Estimates from a network trained on simulations (not simulated directly).

ML-HSE06 run on hillite Ca₂Zn(PO₄)₂·2H₂O finished: predicted band gap = 6.8 eV